Sr2Zn5Al3 (space group P-4m2), (001) surface / ML-r2SCAN meta-GGA / specific surface energy 1.02 J m-2
SrZnS2 (space group Pnma), (100) surface / ML-r2SCAN meta-GGA / specific surface energy 0.56 J m-2
Gd₆MoO₁₂ (space group #148), (213̄4) facet / ML-r2SCAN meta-GGA / specific surface energy 1.11 J m-2
Sr2YPd4Sn3 (space group P-4m2), (203) surface / ML-r2SCAN meta-GGA / specific surface energy 0.89 J m-2